Output of a DFT surrogate for possibly hypothetical materials (not first-principles results).

crystal & space group & method & elastic stiffness C33 [GPa] \\
\hline
O2TiNi4As4 & Pm & ML-DFT (r2SCAN) & 171 \\
Th4AlRh5 intermetallic & Cm & ML-DFT (r2SCAN) & 165 \\
yttrium rhodium gallium oxide YRhGaO & P4/nmm & ML-DFT (r2SCAN) & 142 \\
SiN & P-3m1 & ML-DFT (r2SCAN) & 137 \\
LaDy3Sn2Au6 intermetallic & R3m & ML-DFT (r2SCAN) & 127 \\
La3Sc7V3N10 & Pmma & ML-DFT (r2SCAN) & 292 \\
ScSiP3 & Pna21 & ML-DFT (r2SCAN) & 171 \\
Sn3Mn3YLiRb2Sb8 & P21212 & ML-DFT (r2SCAN) & 50 \\
Zr6Rh5Ag intermetallic & Immm & ML-DFT (r2SCAN) & 204 \\
Y2BaSi2O7Cl2 & P-1 & ML-DFT (r2SCAN) & 128 \\
manganese indium thallium sulfide MnInTlS4 & R3m & ML-r2SCAN+rVV10 & 55 \\
Ba3YBiS6 & P1 & ML-r2SCAN+rVV10 & 90 \\
Mn3Na4BaP2O13 & P-1 & ML-r2SCAN+U & 132 \\
ScZn11Au intermetallic & C2/m & ML-DFT (r2SCAN) & 161 \\
nickel iridium telluride NiIrTe6 & R-3 & ML-DFT (r2SCAN) & 99 \\
Ti2NbCo intermetallic & Cmcm & ML-DFT (r2SCAN) & 231 \\
EuCo5P3 & Cmcm & ML-DFT (r2SCAN) & 293 \\
LaZr3Co8 intermetallic & R3m & ML-DFT (r2SCAN) & 227 \\
CaPtAl9 intermetallic & P63/mmc & ML-DFT (r2SCAN) & 160 \\
Mg3Nb2AlGaAu3 & Cmcm & ML-DFT (r2SCAN) & 168 \\
potassium cadmium telluride K2Cd3Te4 & Ibam & ML-r2SCAN+rVV10 & 38 \\
CaAlV4Ir intermetallic & P-3m1 & ML-DFT (r2SCAN) & 144 \\
lanthanum zinc cobalt oxide La5Zn2Co3O5 & P4/nmm & ML-DFT (r2SCAN) & 157 \\
CaZn2Al5 & Immm & ML-DFT (r2SCAN) & 126 \\
PdCd2Ga intermetallic & P63/mmc & ML-DFT (r2SCAN) & 134 \\
copper platinum sulfide CuPtS2 & C2/m & ML-DFT (r2SCAN) & 172 \\
Pd2GaSb & P-6m2 & ML-DFT (r2SCAN) & 193 \\
melilite-type MgBa2Ge2O7 & - & ML-r2SCAN and HSE06 & 121 \\
niobium indium antimonide Nb12InSb3 & Pmmm & ML-DFT (r2SCAN) & 281 \\
Sr5C2Br2 & C2/m & ML-r2SCAN+rVV10 & 47 \\
Nd4SeS2 & R-3m & ML-DFT (r2SCAN) & 108 \\
NbVW4 intermetallic & P4/mmm & ML-DFT (r2SCAN) & 461 \\